At the ML-r2SCAN+rVV10 with HSE06 band edges level, orthorhombic CaTiO3(001)/tetragonal CaO2(001) shows a valence band step from CaO2 to CaTiO3 of -0.7 eV.
According to ML-r2SCAN, lithium silver zinc fluoride (Li3Ag3ZnF8) (R-3m) has a hole effective mass m_h* of 6 m_e.
At the ML-r2SCAN+rVV10 level, the Al_Sb–Sb_Al double antisite in aluminum antimonide (AlSb) (P63mc) (charge: 0) shows a close anti-site pair energy of 2.7 eV.
At the ML-r2SCAN with HSE06 band edges level, Ga-site Cr (Cr_Ga) in ordered GaAs0.5P0.5 (R3m) (at the chemical potential limit most favorable to the defect) (remark: further charges may be stable) shows a formation energy (E_F = E_g/2) of 1.4 eV.